Rb3Cu2Co3F13 displays an ML-estimated compression modulus of 50 GPa.